According to ML-DFT-r2SCAN, the (010) face of MgMo₃S₄ (P-1) has a surface energy per unit area of 0.50 J/m^2.
According to ML-DFT-HSE06, Te on the As site in Na₃BAs₂ (C2/c) (remark: further charges may be stable) has a (0/−1) thermodynamic transition level above the valence band edge of 1.76 eV.